CsAg2F6 [I422] by ML-r2SCAN => ω_p 1.3 eV
AlMg₂₃Ca₆ [Fm-3m, cubic] by ML-r2SCAN, quasi-harmonic to first order => mean linear thermal expansion coefficient at 300 K from r2SCAN 18 ppm/°C
AgMg(110)/diamond-type C(111) interface by ML-r2SCAN+rVV10 with HSE06 band edges => electron barrier height 3.8 eV
BaIrSi [P213] by ML-PBEsol + SOC => intrinsic resistivity at 300 K 66 μΩ·cm
CaMn2SnO6 [R3] by ML-r2SCAN+U => K_0 154 GPa
RbGd(MoO4)2·H2O [P21/c] by ML-HSE06 => estimated band gap 5.2 eV
BiSbO4 [Cmmm], (010) surface by ML-r2SCAN => ionization energy 6.2 eV
NbSiO₄ [Amm2, orthorhombic] by ML-r2SCAN (remark: without LO-TO splitting) => highest Γ-point phonon frequency 1030 1/cm
HgInSH [P3m1] by ML-r2SCAN+rVV10 => conduction-band effective mass 0.16 m_e
In0.5Ga0.5As0.9375P0.0625/In0.75Al0.25As0.5Sb0.5 on InAs(001) by ML-HSE06 + SOC (remark: this method failed a lab check) => valence band offset E_v(In₀.₅Ga₀.₅As₀.₉₃₇₅P₀.₀₆₂₅) − E_v(In₀.₇₅Al₀.₂₅As₀.₅Sb₀.₅) -0.2 eV
Zr4InC2 [P63/mmc], (10-10) surface by ML-r2SCAN+rVV10 => surface energy σ 2.1 J/m²
Y₅Ag₄La₂ [Immm, orthorhombic] by ML-r2SCAN => formation energy from the elements -0.2 eV per atom
InAgFr₂Br₆ [Cm, monoclinic] by ML-r2SCAN+rVV10 => effective mass (holes) 0.9 m_e
ML ZrNCl contacted by ZrTe₂ by ML-r2SCAN+rVV10 with HSE06 band edges (remark: this method failed a lab check) => electron barrier height 0.4 eV
GaP [P63/mmc], (11-22) surface by ML-r2SCAN+rVV10 => surface energy σ 0.6 J/m²
ML SnSe₂ contacted by Pt(110) by ML-r2SCAN+rVV10 with HSE06 band edges (remark: this method failed a lab check) => electron barrier height 0.1 eV